Estimated by a model fitted to DFT

cuprite (Cu$_2$O), Al$_\text{Cu}$–C$_\text{Cu}$; ML-DFT-HSE06; E$_{bind}$ ((Al$_\text{Cu}$–C$_\text{Cu}$)$^{×}$ formed from Al$_\text{Cu}^{×}$ + C$_\text{Cu}^{×}$, energy cost of separating the pair): 0.72 eV